Values estimated by a neural network for materials that may not exist (not calculations):

We ran ML-r2SCAN on the (031) surface of Sr3Ni [Pnma] and found that its surface energy γ is 0.4 J/m^2.

When the (1 0 4) surface plane of LaTh3O4H4 [No. 123] is calculated with ML-r2SCAN+rVV10, the surface energy γ is 1.2 J/m^2.

When the (1 2 0) surface plane of Au6GaIn3La [No. 72] is calculated with ML-r2SCAN, the surface energy γ is 0.8 J/m^2.

We ran ML-r2SCAN+rVV10 on the (010) surface of Cu2HgSnTe3S [Cm] and found that its surface energy γ is 0.5 J/m^2.

When the (1 1 1) surface plane of RuV2Si6 [No. 69] is calculated with ML-r2SCAN, the surface energy γ is 2.0 J/m^2.

We ran ML-r2SCAN on the (111) surface of Mg3CdSe4 [P-43m] and found that its surface energy γ is 0.7 J/m^2.

We ran ML-r2SCAN on the (1 0 1) surface plane of ZrTh [No. 63] and found that its surface energy γ is 1.3 J/m^2.

We ran ML-r2SCAN on the (0 0 1) surface plane of FeMg2O4 [No. 139] and found that its surface energy γ is 0.8 J/m^2.

When the (1 3 -1) surface plane of Ga6H14As4 [No. 15] is calculated with ML-r2SCAN+rVV10, the surface energy γ is 0.2 J/m^2.

We ran ML-r2SCAN on the (10-12) surface plane of ordered Sr2In0.5Al0.5 [No. 194] and found that its surface energy γ is 0.5 J/m^2.

When the (102) surface of Ag2CdSiSe4 [I-4] is calculated with ML-r2SCAN+rVV10, the surface energy γ is 0.5 J/m^2.

We ran ML-r2SCAN on the (01-12) surface plane of TiSi15S32 [No. 166] and found that its surface energy γ is 0.3 J/m^2.